Surrogate-model predictions for materials that may not exist:

[ML-r²SCAN] SrCa2Cu [Cmcm, no. 63]: ħω_p = 3.20 eV